A fitted model's guesses for materials that may not exist.

Task: estimate the ML-r2SCAN meta-GGA result for La2S2Se (P-3m1).
Answer: mean longitudinal polar phonon 31.8 meV